Estimates, from a fitted model

Columns: ML-estimated thermal conductivity [W/(m K)]; ML-estimated elastic modulus [GPa]; ML-estimated bulk modulus [GPa]; ML-estimated volume per atom [Å³ per atom]
Sm$_{3}$NbO$_{7}$ 1.0 180 130 13.92
Zn$_{0.83}$Mg$_{0.17}$S 5.5 80 74 20.2
Sr$_{3}$NdGaP$_{4}$ 1.3 77 52 25.9
AgCsI$_{2}$ 0.26 15 14 41.3
AgYS$_{2}$ 1.2 60 61 22.6
SrAg$_{2}$GeSe$_{4}$ 0.51 40 41 25.3
Cd$_{2}$Sb$_{4}$H$_{2}$O$_{13}$ 3.2 150 110 11.79
NaGaS$_{2}$ 3.5 39 36 22.3
TiSeO 4.2 77 51 17.16
CdGeAsP 4.4 80 72 23.4
YbMn$_{2}$As$_{2}$ 4.4 90 55 21.4
Rb$_{6}$NbTc$_{3}$Cl$_{23}$ 0.62 18 13 28.1
Sr6Ta2S10 1.3 68 55 24.5
Tm$_{0.001}$Mg$_{0.999}$WO$_{4}$ 4.4 180 150 10.96
KNaDyTaO5 (P4/nmm) 1.7 110 90 14.78
Zn$_{0.74}$Mg$_{0.26}$Se 5.0 65 60 23.5